Crystal, Symmetry, Case, Theory, Remark, Result
Al1 As1 Cd1 Se1, R3m, Sb substitutional on Se (Sb_{Se}), "an ML model of the study of a defect (r²SCAN+rVV10, against HSE06's band edges, with one trapped carrier's self-interaction removed)", further charges may be stable, ΔHf of the defect at EF = E_VBM + Eg/2 in its most favorable growth limit 1.12 eV
F4 Hf1, P21/c, "F-site vacancy (V_{F}), defect formation energy minimized over growth conditions", ML-r²SCAN with HSE06 band edges, further charges may be stable, formation energy (EF = Eg/2) -1.97 eV
Al3 B4 O12 Y1, R32, "Mg substitutional on Al (Mg_{Al}), defect formation energy minimized over growth conditions", ML-r²SCAN with HSE06 band edges, further charges may be stable, formation energy (EF = Eg/2) -0.36 eV
Ca2 Ge1 S5 Si1, P-1, "Ca self-interstitial (Ca_{i}), defect formation energy minimized over growth conditions", ML-r²SCAN+rVV10 with HSE06 band edges, further charges may be stable, formation energy (EF = Eg/2) 3.11 eV
Nb2 O8 Pd3, Pbam, "Zr substitutional on Nb (Zr_{Nb}), defect formation energy minimized over growth conditions", ML-r²SCAN with HSE06 band edges, further charges may be stable, formation energy (EF = Eg/2) 0.29 eV
O2 Ti1, Fm-3m, "Sc substitutional on Ti (Sc_{Ti}), defect formation energy minimized over growth conditions", ML-r²SCAN with HSE06 band edges, further charges may be stable, formation energy (EF = Eg/2) 0.54 eV
ordered Mg0.5Zn4.5CuTe1.5S4.5, Cmcm, "F substitutional on S (F_{S}), defect formation energy minimized over growth conditions", ML-r²SCAN+rVV10 with HSE06 band edges, further charges may be stable, formation energy (EF = Eg/2) 1.30 eV
C11H17NO3, P1, "Co substitutional on H (Co_{H}), defect formation energy minimized over growth conditions", ML-r²SCAN with HSE06 band edges, further charges may be stable, formation energy (EF = Eg/2) 2.89 eV